Surrogate-model predictions

surrogate r2SCAN+rVV10 gives RuB2 (001) deposited on BiSe2 (10-1) (remark: this method failed a lab check: work of separation) an interface separation energy of 2.3 J m⁻².
surrogate r2SCAN+rVV10 gives Fm-3m VH2(110) on C2/c Cu6Sn5(100) an interface separation energy of 1.8 J m⁻².
surrogate r2SCAN+rVV10 gives Fe3Si (110) deposited on SnO2 (100) (remark: this method failed a lab check: work of separation) an interface separation energy of 2.8 J m⁻².
surrogate r2SCAN+rVV10 gives Pm-3m MgAu(111) on Fd-3m Ge(111) (remark: this method failed a lab check: work of separation) an interface separation energy of 1.7 J m⁻².
surrogate r2SCAN+rVV10 predicts that In (001) deposited on YPo (100) has an interface separation energy of 1.1 J m⁻².
surrogate r2SCAN+rVV10 gives Ta2B (101) deposited on NiO (100) (remark: this method failed a lab check: work of separation) an interface separation energy of 2.4 J m⁻².
surrogate r2SCAN+rVV10 predicts that Mg2Si (110) deposited on RbHoSe2 (10-14) has an interface separation energy of 0.8 J m⁻².
surrogate r2SCAN+rVV10 gives Ir (001) bonded to N-terminated TaN (0001) (tungsten carbide structure) (remark: this method has passed no lab check, and failed one on pairs that react) a work of interfacial separation per unit area of 3.5 J m⁻².
surrogate r2SCAN+rVV10 gives Pm-3m LaPb3(110) on Fm-3m Co2MnSi(110) an interface separation energy of 2.1 J m⁻².
surrogate r2SCAN+rVV10 predicts that Y5Ge3 (0001) deposited on rhombohedral Al2O3 (0001) (remark: this method failed a lab check: work of separation) has an interface separation energy of 2.8 J m⁻².
surrogate r2SCAN+rVV10 gives Nb (100) deposited on InP (110) (remark: this method failed a lab check: work of separation) an interface separation energy of 3.4 J m⁻².
surrogate r2SCAN+rVV10 gives AlB2-type YSi2 (10-10) deposited on CuBSe2 (110) (remark: this method failed a lab check: work of separation) an interface separation energy of 0.5 J m⁻².